# Machine-learning estimates for materials that may not exist (not first-principles results)

When Ga7Po2Sb4Ir2PdPt14 (space group Pmm2, no. 25) is calculated with ML-r2SCAN meta-GGA, the energy of formation is -0.49 eV/atom.

We ran ML-r²SCAN with HSE06 band edges on a tin-site vacancy (VSn) in Be2Sn2As3P (space group C2, no. 5) (remark: further charges may be stable) and found that its transition level above valence band (+1/0) is 0.12 eV.

When In3Sb(PO4)6 (space group P1, no. 1) is calculated with ML-r²SCAN+U, the bulk modulus is 53 GPa.

When the Fe–Ca exchange defect in CaMgFeO3F (space group P2, no. 3) (charge: 0) is calculated with ML-r²SCAN+U, the energy to exchange two nearby atoms is 2.33 eV.

When BaMg6As4 (barium magnesium arsenide) (space group I4/mmm, no. 139) is calculated with ML-r²SCAN+rVV10, the estimated band gap is 0.00 eV.

When bilayer VRhTe4 is calculated with ML-r²SCAN+rVV10 (remark: this method failed a lab check), the work of separation is 0.417 J/m².

When the (122) surface of Y2Zr2ZnCuGe6 (space group Pmn21, no. 31) is calculated with ML-RPBE, the adsorption energy of H by RPBE is -0.26 eV.

When a-SiO2–Sc2O3–ZrO2 (90.5 mol% SiO2, 5.3 mol% Sc2O3, 4.2 mol% ZrO2) is calculated with ML-r²SCAN with HSE06's shift (remark: a learned potential made the glass; this method failed a lab check), the estimated Tauc gap is 6.26 eV.